# Learned estimates of DFT results for known or invented materials (not simulated directly)

In$_{3}$Mn/a-HfO$_{2}$ gate stack by ML-r²SCAN (remark: a learned potential made the glass) => work per unit area to separate the interface without relaxation 0.50 J/m²